Estimates, from a fitted model

ML-estimated thermal conductivity [W/(m K)]
GaCoO₃ 9
GePbS₂ 0.8
Zr₀.₇₅Ti₀.₂₅CoSb 12
ZnAsSe₃ 1.3
EuMg₃AgSb₃ 1.7
I4/mcm CsTlI₂ 0.35
BaZrTe₃ 0.53
TlCeS₂ 1.2
CdSiAs₃P₅ 2.5
Ba₄Hf₃S₁₀ 1.0
R3 MgCrH₁₃O₉ 2.0
Rh3Sn2Te6 2.3
Os0.92Pt0.08 69
I4̄2d MgSnSb₂ 4.0
Rb₂Ag₄Se₃ 0.39
Ba₆RuO₈ 1.5
I4̄2d ZnSnP₀.₃₇As₁.₆₃ 2.8
NaSmPbO4 2.2
CrSiS₃ 2.8
BrMg 8
P6₃mc Al₀.₃B₀.₇N 47
LuGaSe3 1.4
Hf₆NiBi₂ 11
TiCe₂S₄ 1.2